Values estimated by a neural network for materials that may not exist:

At the ML-r2SCAN+rVV10 level, Li(111) on a HfSe2(0001) substrate (remark: this method failed a lab check) shows an ideal work of separation of 1.23 J/m^2. At the ML-r2SCAN meta-GGA level, Ga2Mg3Ni3Pd8 (space group Pm-3m) shows a ΔE_f of -0.47 eV per atom. According to ML-HSE06 hybrid DFT, the (10-1) surface of MnTiO4 (space group P21/c) (from the bulk band edges) has an ionization potential (IP) of 8.60 eV. According to ML-r2SCAN meta-GGA, Ni2V4Y3 (space group Fddd) has a ΔE_f of -0.04 eV per atom. According to an ML model of the study of a defect (r2SCAN+rVV10, against HSE06's band edges), Li at an interstitial site in Cu2HgSe2SiTe2 (space group C2) (remark: further charges may be stable) has a ΔE_f of the defect at midgap under optimal growth conditions for its formation of 0.86 eV. According to ML-r2SCAN meta-GGA, Ga3Ru4W(01-12) surface (space group R-3m) has a surface energy per unit area of 2.37 J/m^2. At the ML-r2SCAN+rVV10 level, TlAgAsOsS5Cl7 (space group C2) shows an average electron effective mass of 5.1 m₀. According to ML-r2SCAN meta-GGA, AgAu9Na9Pt2Sn3 (space group R32) has a ΔE_f of -0.33 eV per atom. According to ML-r2SCAN+rVV10, amorphous Hf0.91Nb0.09O2.045 (remark: a learned potential made the glass) has a Young's modulus of elasticity of 146 GPa. At the ML-r2SCAN+U level, CrMn7O40Si16 (space group P1) shows a ΔE_f of -2.82 eV per atom. At the ML-r2SCAN meta-GGA level, LiSb3Se4SiSn3(11-20) surface (space group P3m1) shows a surface energy per unit area of 0.38 J/m^2. According to ML-r2SCAN+rVV10, AsCTh2(211) surface (space group Fd-3m) has a workfunction of 2.94 eV. According to ML-DD-RSH-CAM, As substituting for Te in GeTe6Ti (space group C2/m) (remark: further charges may be stable) has a (+/0) level relative to the valence band maximum of 0.01 eV. According to ML-r2SCAN+rVV10 with HSE06 band edges, a Ba3Nb2O8(0001)/SiO2(110) [I-42d] stack has a valence band offset ΔE_v (positive if lower in SiO2) of 2.75 eV. At the ML-r2SCAN meta-GGA level, amorphous W0.49Bi0.08B0.43 (remark: a learned potential made the glass) shows a material density of 14.09 g/cm³. At the ML-r2SCAN meta-GGA level, Cu3Dy6In6Ni (space group Pmm2) (remark: 4f levels left out) shows a predicted band-gap energy of 0.00 eV.